Machine-learning estimates, not calculations

Task: estimate the ML-predicted r²SCAN result for Si-vacancy-assisted migration of Si-site As in 4H-SiC (space group P63mc) (q=0).
Answer: migration barrier 4.52 eV

Task: estimate the ML-HSE06 result for W on the Hf site paired with Sn on the Hf site in HfO2 (space group Pca21) (remark: shallow levels aren't counted).
Answer: (2+/+) thermodynamic transition level above the valence band edge 3.08 eV

Task: estimate the estimated HSE06 result for F on O's site next to interstitial Cu in alpha-Al2O3 (space group R-3c).
Answer: Eb ((F_O-Cu_i) (q = +3) from F_O (q = +1) + Cu_i (q = +2), isolated defects minus complex) -0.74 eV